* Cu4Te2OS (#63): ML-r2SCAN plasma frequency 3.15 eV